Neural-network predictions for real and hypothetical materials.

Compound	Symmetry	Functional	Bulk modulus B [GPa]
La3UGe3	R3c	ML-r²SCAN	59